Output of a DFT surrogate for possibly hypothetical materials (not calculations)

Ta3K2Fr9F26 (space group P6_3mc, #186) was studied in ML-r2SCAN shifted to the HSE06 gap, where its absorption coefficient at 589 nm from direct transitions equals 0.0 per μm.

AcPO3 (space group P2_1/m, #11) was studied in ML-r2SCAN shifted to the HSE06 gap, where its absorption coefficient at 589 nm from direct transitions equals 0.0 per μm.

ZnB2O4 (space group R-3, #148) was studied in ML-r2SCAN shifted to the HSE06 gap, where its absorption coefficient at 589 nm from direct transitions equals 0.0 per μm.

Within ML-r2SCAN+rVV10 shifted to the HSE06 gap, HgSr2SbO6 (space group C2/m, #12) is found to have an absorption coefficient at 589 nm from direct transitions of 13.4 per μm.

Within ML-r2SCAN shifted to the HSE06 gap, SrSiGeClF4 (space group C2221) is found to have an absorption coefficient at 589 nm from direct transitions of 0.0 per μm.

LiEu2(ON2)Br3 (space group Fd-3m) was studied in ML-r2SCAN shifted to the HSE06 gap, where its absorption coefficient at 589 nm from direct transitions equals 0.9 per μm.

Within ML-r2SCAN+U shifted to the HSE06 gap, Sc2Co3Si3O12 (space group Ia-3d, #230) is found to have an absorption coefficient at 589 nm from direct transitions of 0.0 per μm.

Within ML-r2SCAN shifted to the HSE06 gap, V2IrSrO8 (space group I-4m2, #119) is found to have an absorption coefficient at 589 nm from direct transitions of 7.6 per μm.

C12H12N2O4S2 (space group C2/c, #15) was studied in ML-r2SCAN+rVV10 shifted to the HSE06 gap, where its absorption coefficient at 589 nm from direct transitions equals 0.0 per μm.

RuGaBa4O8 (space group Cmmm, #65) was studied in ML-r2SCAN shifted to the HSE06 gap, where its absorption coefficient at 589 nm from direct transitions equals 0.0 per μm.

P13H9CoNO5 (space group C2/c, #15) was studied in ML-r2SCAN+rVV10 shifted to the HSE06 gap, where its absorption coefficient at 589 nm from direct transitions equals 0.0 per μm.

Within ML-r2SCAN+rVV10 shifted to the HSE06 gap, SnAlBa2P (space group Cc, #9) is found to have an absorption coefficient at 589 nm from direct transitions of 36.9 per μm.